According to ML-r²SCAN+U+rVV10, monoclinic Sn<sub>2</sub>PbO<sub>2</sub> [C2/c] has a heat of formation of -1.1 eV/atom.